Estimates, from a fitted model

Under ambient conditions, K3Cr2AgO8 has an ML-estimated C11 of 54 GPa.